Machine-learning estimates, not calculations

ML-r2SCAN+rVV10 run on film of WC(112̄0) [P6̄m2] on BaTiO₃(112̄0) [R3m] (remark: this method failed a lab check: work of separation) finished: work of separation per unit area = 1.58 J m⁻²